* interface of GaAsSb (Sb content 50%) with InAs, (110) orientation, at the in-plane lattice constant of InP: ML-HSE06 + SOC (remark: this method failed a lab check) conduction-band offset (InAs minus GaAs0.5Sb0.5) -0.5 eV
* interface of InAs0.375P0.0625Sb0.5625 with InAs, (001) orientation, at the in-plane lattice constant of InAs0.5P0.5: ML-HSE06 + SOC (remark: this method failed a lab check) conduction-band offset (InAs minus InAs0.375P0.0625Sb0.5625) -0.4 eV
* interface of GaAsSb (Sb content 18.75%) with AlGaP (Al content 50%), (001) orientation, at the in-plane lattice constant of GaAs: ML-HSE06 + SOC (remark: this method failed a lab check) conduction-band offset (Al0.5Ga0.5P minus GaAs0.8125Sb0.1875) -0.1 eV
* interface of InAlP (In content 81.25%) with InAlAs (In content 56.25%), (001) orientation, at the in-plane lattice constant of AlAs0.8125Sb0.1875: ML-HSE06 + SOC (remark: this method failed a lab check) conduction-band offset (In0.5625Al0.4375As minus In0.8125Al0.1875P) -0.1 eV
* interface of InP with AlPSb (Sb content 75%), (110) orientation, at the in-plane lattice constant of InP: ML-HSE06 + SOC (remark: this method failed a lab check) conduction-band offset (AlP0.25Sb0.75 minus InP) 0.4 eV
* ZnSe0.6875Te0.3125/In0.0625Al0.9375As on GaAs(001): ML-HSE06 + SOC (remark: this method failed a lab check) conduction-band offset (In0.0625Al0.9375As minus ZnSe0.6875Te0.3125) 0.0 eV
* Al0.6875Ga0.3125P/Al0.5625Ga0.4375As0.6875P0.3125 on AlP(001): ML-HSE06 + SOC (remark: this method failed a lab check) conduction-band offset (Al0.5625Ga0.4375As0.6875P0.3125 minus Al0.6875Ga0.3125P) 0.1 eV
* interface of InGaP (In content 31.25%) with InAlAs (In content 37.5%), (001) orientation, at the in-plane lattice constant of GaP: ML-HSE06 + SOC (remark: this method failed a lab check) conduction-band offset (In0.375Al0.625As minus In0.3125Ga0.6875P) -0.4 eV
* interface of In0.1875Ga0.8125As0.8125P0.1875 with AlGaAs (Al content 6.25%), (110) orientation, at the in-plane lattice constant of GaAs0.5P0.5: ML-HSE06 + SOC (remark: this method failed a lab check) conduction-band offset (Al0.0625Ga0.9375As minus In0.1875Ga0.8125As0.8125P0.1875) 0.1 eV
* interface of GaN with In0.125Al0.625Ga0.25N, (0001) orientation, at the in-plane lattice constant of Al0.1875Ga0.8125N: ML-HSE06 + SOC (remark: this method failed a lab check) conduction-band offset (In0.125Al0.625Ga0.25N minus GaN) 0.3 eV
* InAs0.9375P0.0625/Al0.4375Ga0.5625As0.75Sb0.25 on In0.375Al0.625P(001): ML-HSE06 + SOC (remark: this method failed a lab check) conduction-band offset (Al0.4375Ga0.5625As0.75Sb0.25 minus InAs0.9375P0.0625) 0.9 eV
* interface of AlAsP (P content 62.5%) with GaAsSb (Sb content 6.25%), (001) orientation, at the in-plane lattice constant of AlP: ML-HSE06 + SOC (remark: this method failed a lab check) conduction-band offset (GaAs0.9375Sb0.0625 minus AlAs0.375P0.625) 0.4 eV
* interface of GaSb with In0.25Al0.5625Ga0.1875As0.5625Sb0.4375, (001) orientation, at the in-plane lattice constant of GaSb: ML-HSE06 + SOC (remark: this method failed a lab check) conduction-band offset (In0.25Al0.5625Ga0.1875As0.5625Sb0.4375 minus GaSb) 0.0 eV
* interface of GaSb with HgCdSe (Hg content 6.25%), (001) orientation, at the in-plane lattice constant of Al0.1875Ga0.8125Sb: ML-HSE06 + SOC (remark: this method failed a lab check) conduction-band offset (Hg0.0625Cd0.9375Se minus GaSb) -0.7 eV
* Zn0.1875Cd0.8125Se/InAs on GaP0.1875Sb0.8125(001): ML-HSE06 + SOC (remark: this method failed a lab check) conduction-band offset (InAs minus Zn0.1875Cd0.8125Se) -0.3 eV
* Al0.125Ga0.875As/Al0.4375Ga0.5625As on Al0.125Ga0.875P(001): ML-HSE06 + SOC (remark: this method failed a lab check) conduction-band offset (Al0.4375Ga0.5625As minus Al0.125Ga0.875As) -0.1 eV
* interface of AlGaAs (Al content 6.25%) with Hg0.375Zn0.125Cd0.5Se0.5625Te0.4375, (110) orientation, at the in-plane lattice constant of GaAs0.375P0.625: ML-HSE06 + SOC (remark: this method failed a lab check) conduction-band offset (Hg0.375Zn0.125Cd0.5Se0.5625Te0.4375 minus Al0.0625Ga0.9375As) -1.0 eV
* interface of InGaAs (In content 31.25%) with Al0.9375Ga0.0625As0.8125P0.1875, (110) orientation, at the in-plane lattice constant of GaAs: ML-HSE06 + SOC (remark: this method failed a lab check) conduction-band offset (Al0.9375Ga0.0625As0.8125P0.1875 minus In0.3125Ga0.6875As) 0.3 eV
* interface of In0.5Al0.125Ga0.375As with In0.5Ga0.5P0.75Sb0.25, (001) orientation, at the in-plane lattice constant of GaAs: ML-HSE06 + SOC (remark: this method failed a lab check) conduction-band offset (In0.5Ga0.5P0.75Sb0.25 minus In0.5Al0.125Ga0.375As) 0.4 eV
* interface of In0.4375Al0.375Ga0.1875As0.875Sb0.125 with GaSb, (110) orientation, at the in-plane lattice constant of AlAs0.5Sb0.5: ML-HSE06 + SOC (remark: this method failed a lab check) conduction-band offset (GaSb minus In0.4375Al0.375Ga0.1875As0.875Sb0.125) 0.4 eV
* interface of AlPSb (Sb content 75%) with InAlAs (In content 31.25%), (001) orientation, at the in-plane lattice constant of InP: ML-HSE06 + SOC (remark: this method failed a lab check) conduction-band offset (In0.3125Al0.6875As minus AlP0.25Sb0.75) -0.1 eV
* interface of InGaAs (In content 68.75%) with GaPSb (Sb content 87.5%), (110) orientation, at the in-plane lattice constant of InAs0.0625P0.9375: ML-HSE06 + SOC (remark: this method failed a lab check) conduction-band offset (GaP0.125Sb0.875 minus In0.6875Ga0.3125As) 0.8 eV
* Cd0.875Mg0.125S0.8125Se0.1875/AlSb on ZnTe(001): ML-HSE06 + SOC (remark: this method failed a lab check) conduction-band offset (AlSb minus Cd0.875Mg0.125S0.8125Se0.1875) 1.1 eV
* interface of InGaAs (In content 43.75%) with Al0.25Ga0.75As0.375P0.625, (110) orientation, at the in-plane lattice constant of Ge: ML-HSE06 + SOC (remark: this method failed a lab check) conduction-band offset (Al0.25Ga0.75As0.375P0.625 minus In0.4375Ga0.5625As) 0.5 eV